Pd3Ni20B6 (Fm-3m); ML-PBEsol; resistivity ρ at 300 K 22.0 micro-ohm cm
SrCa<sub>2</sub>Ga<sub>2</sub> (Cmmm, orthorhombic); ML-PBEsol; resistivity ρ at 300 K 36.7 micro-ohm cm
Hf<sub>4</sub>V<sub>4</sub>PdRu<sub>7</sub> (P2<sub>1</sub>/m, monoclinic); ML-r2SCAN; resistivity ρ at 300 K 49 micro-ohm cm
Ho<sub>4</sub>PtSi<sub>3</sub> (Pmm2, orthorhombic); ML-r2SCAN; resistivity ρ at 300 K 54 micro-ohm cm
Ti<sub>2</sub>NbN<sub>3</sub> (Immm, orthorhombic); ML-PBEsol; resistivity ρ at 300 K 21.0 micro-ohm cm
Tm<sub>2</sub>Sc<sub>2</sub>Sn (P4/mbm, tetragonal); ML-r2SCAN; resistivity ρ at 300 K 106 micro-ohm cm
TmIr<sub>4</sub>Ga (F-43m, cubic); ML-r2SCAN; resistivity ρ at 300 K 129 micro-ohm cm
ZrInCuSnSb<sub>2</sub>O<sub>10</sub> (P-6m2, hexagonal); ML-PBEsol; resistivity ρ at 300 K 50 micro-ohm cm
SrRh<sub>2</sub>SiP (I4mm, tetragonal); ML-r2SCAN; resistivity ρ at 300 K 24.6 micro-ohm cm
MoRh4Ir (Cmmm); ML-PBEsol+SOC; resistivity ρ at 300 K 13.7 micro-ohm cm
Ni<sub>3</sub>Si (C2/m, monoclinic); ML-r2SCAN; resistivity ρ at 300 K 21.0 micro-ohm cm
EuCu5 (P6/mmm); ML-PBEsol; resistivity ρ at 300 K 9.3 micro-ohm cm
Ni<sub>3</sub>Cd<sub>2</sub> (P4/m, tetragonal); ML-r2SCAN; resistivity ρ at 300 K 10.1 micro-ohm cm
Sc<sub>7</sub>Ta<sub>4</sub>Si<sub>7</sub>MoPd<sub>35</sub> (P4/mmm, tetragonal); ML-r2SCAN; resistivity ρ at 300 K 38.9 micro-ohm cm
CdAgSb (F-43m, cubic); ML-r2SCAN; resistivity ρ at 300 K 27.3 micro-ohm cm
LaAg<sub>2</sub> (Imma, orthorhombic); ML-r2SCAN; resistivity ρ at 300 K 46.0 micro-ohm cm